Task: estimate the ML-r²SCAN result for amorphous Fe71B23Zr6 (remark: a learned potential made the glass; the modulus is about 15% above a fully relaxed glass's).
Answer: E 171 GPa

Q: What does ML-r2SCAN+rVV10 give for tin indium oxide glass (Sn0.58In0.42O1.79) (remark: a learned potential made the glass)?
A: The E is 120 GPa.